Machine-learning estimates, not calculations

Task: estimate the surrogate r2SCAN+rVV10 result for Fm-3m KCl(100) on I-42d SiO2(001).
Answer: W_sep 0.7 J m⁻²

Task: estimate the surrogate r2SCAN+rVV10 result for Ba₂ZrO₄(001)/SiSe₂(110).
Answer: W_sep 0.2 J m⁻²

Task: estimate the surrogate r2SCAN+rVV10 result for CrO₂(100)/Si(100) (remark: this method failed a lab check: work of separation).
Answer: W_sep 2.9 J m⁻²

Q: What does surrogate r2SCAN+rVV10 give for Fd-3m HfMo2(100) on P42/n Zr3Si(100)?
A: The W_sep is 4.5 J m⁻².

Task: estimate the surrogate r2SCAN+rVV10 result for Cr(110)/aluminium diboride-type YB₂(10−11) (remark: this method has passed no lab check, and failed one on pairs that react).
Answer: W_sep 3.8 J m⁻²

Task: estimate the surrogate r2SCAN+rVV10 result for Ti₂GaN(0001)/YAg(110).
Answer: W_sep 3 J m⁻²

Task: estimate the surrogate r2SCAN+rVV10 result for Au(111)/Ti-terminated 211 MAX-type Ti₂GaC(0001) (remark: this method has passed no lab check, and failed one on pairs that react).
Answer: W_sep 4.2 J m⁻²

Q: What does surrogate r2SCAN+rVV10 give for Fm-3m ZrC(100) on P63/mmc Pt2Si3(0001)?
A: The W_sep is 2.8 J m⁻².

Task: estimate the surrogate r2SCAN+rVV10 result for C2/c Ta6S(100) on P43212 ZnP2(001) (remark: this method failed a lab check: work of separation).
Answer: W_sep 1.9 J m⁻²

Task: estimate the surrogate r2SCAN+rVV10 result for Cu₂CdSiTe₄(001)/cubic ZnS(100).
Answer: W_sep 0.7 J m⁻²